Output of a DFT surrogate (not simulated directly):

Calculations on Cu15MgGe4 (P4/mmm) with ML-r2SCAN yield a predicted E_gap of 0.00 eV. Calculations on Mo-site Tc (TcMo) in rhombohedral MoS2 (R3m, No. 160) with ML-DD-RSH-CAM (remark: further charges may be stable) yield a (0/1−) charge transition level above the VBM of 1.29 eV. With ML-r2SCAN+U, we obtain for Mn8V3O6F20 (Imm2) (remark: without LO-TO splitting) a top zone-centre optical mode of 876 cm^-1. Calculations on hexagonal RbAg3Pt2(20-21) (P6/mmm, No. 191) with ML-r2SCAN yield a workfunction of 3.57 eV. Calculations on Se in dilute solid solution in bcc Au with ML-r2SCAN yield a solution energy relative to the elemental solute of 1.00 eV. With an ML model of a dielectric-dependent hybrid + spin-orbit coupling, we obtain for β-In0.25Ga1.75O3/β-Al0.75Ga1.25O3 on β-Al1.5In0.25Ga0.25O3(010) (remark: this method failed a lab check) a conduction band offset (β-Al0.75Ga1.25O3 relative to β-In0.25Ga1.75O3) of 1.10 eV. Calculations on MoO2Cl2 (C2) with ML-r2SCAN yield a formation energy of -1.63 eV per atom. Calculations on the a-SiO2/a-HfO2 interface with Ga–Y oxide interlayer (cation ratio 50:50) with ML-r2SCAN (remark: a learned potential made the glass; this method failed a lab check; the HfO2 is largely crystalline) yield a ΔV_T of -0.173 V. With ML-PBEsol+U, we obtain for monoclinic ZnMoF6 (C2, No. 5) a static k value of 7.0. With ML-r2SCAN, we obtain for tetragonal BaCu6In (P4/mmm, No. 123) a predicted E_gap of 0.00 eV. Calculations on tetragonal Ba3AsF3 (I4/mmm, No. 139) with ML-HSE06 yield a predicted E_gap of 1.84 eV. Calculations on a HfSi/InAs(110) stack with ML-r2SCAN yield an interfacial energy σ of 0.87 J/m^2. With ML-r2SCAN, we obtain for BaAu3GaS4 (Pna21) a hole mass of 1.09 m0. Calculations on trigonal PbPa2O6(0001) (P-31m, No. 162) with ML-r2SCAN yield a valence band maximum below the vacuum level of 5.72 eV. Calculations on AuGaS2 (I-42d) with ML-r2SCAN yield a formation energy of -0.45 eV per atom. With ML-r2SCAN+rVV10 and PBEsol+U, we obtain for RbSnSb (P4/nmm) an ε_∞ of 11.9. Calculations on cubic KNiF3(100) with a hexagonal Co(10-10) overlayer with ML-r2SCAN+rVV10 with HSE06 band edges (remark: this method failed a lab check) yield an n-type SBH of 2.96 eV. Calculations on orthorhombic AgKO(100) (Pnma, No. 62) with ML-r2SCAN yield a valence band maximum below the vacuum level of 3.09 eV. With ML-HSE06, we obtain for rhombohedral CaSnO3 (R-3c, No. 167) a predicted E_gap of 4.12 eV. With ML-r2SCAN+U, we obtain for monoclinic Ca2ScMoO6 (P21/c, No. 14) (remark: without LO-TO splitting) a top zone-centre optical mode of 787 cm^-1. With ML-r2SCAN+D3, we obtain for amorphous silicon-antimony-selenium (25 at.% Si, 17 at.% Sb and 58 at.% Se) (remark: a learned potential made the glass) a predicted electronic gap not counting tail states of 1.90 eV. With ML-r2SCAN, we obtain for monoclinic C12H16CdN2O8(100) (C2/m, No. 12) a valence band maximum below the vacuum level of 5.78 eV. Calculations on a tetragonal Hf3Si2(100)/body-centered cubic Mo(110) junction with ML-r2SCAN+rVV10 (remark: this method failed a lab check) yield an ideal work of separation (W_sep) of 4.22 J/m^2. With ML-r2SCAN+rVV10 with HSE06 band edges, we obtain for tetragonal AlInAs2(100) [zincblende (110)] with an orthorhombic NbB(111) overlayer (remark: this method failed a lab check) an n-type SBH of 0.45 eV. Calculations on orthorhombic Pd8ZnSb2(110) (Immm, No. 71) with ML-r2SCAN yield a workfunction of 4.66 eV. Calculations on PdTi in contact with a-ZrO2 with ML-r2SCAN (remark: a learned potential made the glass; this method failed a lab check) yield an effective work function (EWF) of 3.89 eV. Calculations on amorphous La31.7Zr7.9O54.3N6 with ML-r2SCAN+rVV10 (remark: a learned potential made the glass) yield a density of 6.05 g cm⁻³. With ML-r2SCAN with HSE06 band edges, we obtain for a WNi4/ZnO(0001) stack (remark: this method failed a lab check) an n-type SBH of 0.15 eV. With an ML model of the study of adsorption in HSE06+D4 (starting from r2SCAN's structures), we obtain for tetragonal La2GeTe(211) (I41/amd, No. 141) a HSE06-D4 adsorption energy of CH3 of 0.44 eV. With ML-r2SCAN with HSE06's shift, we obtain for amorphous Ga-Sn-O (cation ratio Ga:Sn = 64:36) (remark: a learned potential made the glass; this method failed a lab check) a predicted Tauc gap of 2.69 eV. With ML-r2SCAN, we obtain for cubic Rh7Sb (Fm-3m, No. 225) a ρ(300 K) of 15.1 μΩ·cm. With ML-r2SCAN and r2SCAN+rVV10, we obtain for monoclinic AgInTeS (Cc, No. 9) an ε_∞ of 8.3.